Estimates, from a fitted model

For each compound: ML-estimated electrical resistivity [μΩ cm]; ML-estimated formation enthalpy [eV/at.]; ML-estimated volume per atom [Å³]
TiGe1.9Al0.1: 49.0 -0.50 16.06
Fe2Ga2Ce: 121 -0.37 17.30
La0.4Y0.6Cu2: 38.5 -0.22 18.96
Ho5Sn2Sb2: 105 -1.02 27.1
Mn2AlN: 165 -0.59 11.26
GaSc2: 123 -0.60 20.9
GdNi2B2As: 60 -0.67 12.61
PdSc3: 130 -0.54 21.4
Co3Mg7 (Im-3m, #229): 30.4 -0.01 17.79
NdRh2B2C: 61 -0.60 12.57
Ni3GdC: 111 -0.37 12.70
Ta0.03Mo0.97: 6.0 -0.03 15.53
Os2Eu: 98 -0.10 18.56
Li2N2 (Immm, #71): 29.0 -0.32 9.40
Ni2HoB2N: 43.2 -0.78 10.60
Ir3Ni2O9: 80 -0.92 10.40